These calculated values have been blurred a little, so none is exact.

Method: approximate r2SCAN; property: upper limit on E$_{mig}$ for 3D diffusion; structure: diffusion of O-site N via O vacancies in monoclinic HfO$_2$ (P2$_1$/c, singly positive); value: 2.38 eV.
If approximate HSE06 is used for the ($\mathrm{In_{Ga}}$–$\mathrm{Ga_{i}}$) defect complex in wurtzite GaN (remark: the host may rearrange around In_Ga–Ga_i(-1)), the resulting complex binding energy (positive = bound) for Fermi energy at the conduction band edge is 0.68 eV.
In the approximate r2SCAN description of Li_i at the Ge/Si(001) heterointerface (1.69×10¹⁴ per cm²), the relative energy of an interstitial in bulk germanium (main interface site as zero) is 0.08 eV.
For Zr migration by the interstitial mechanism in YOF (R-3m, rhombohedral, charge +4) (remark: In r2SCAN the search met a form with two or more host atoms on other elements' sites, 3.4 eV under the path's top; The lowest form's or the saddle's largest moves, in the smaller cell and then in HSE06, add up to over 0.8 Å, so HSE06's value is less sure), we find the approximate HSE06 migration energy in the (0 0 1) plane to be about 3.9 eV.
For the In-doped a-Ti$_{0.33}$(Si,Ge)0.67/Si$_{0.5}$Ge$_{0.5}$ contact (sample 4, dopant on Ge site 4 in plane 3, next to 1 Ti, 1 Ge and 3 Si), approximate r²SCAN (VASP, relaxed, spin orbit: False) gives the segregation energy relative to the bulk as -0.59 eV.
According to approximate r²SCAN with HSE06 band edges, the Schottky barrier to the valence band for Os on BAs(001) (remark: this method failed a lab check: a barrier's change between two contacts on one III–V crystal; this method failed a lab check: a barrier's change between two nitrides or other such compounds on Si or Ge) equals 0.4 eV.
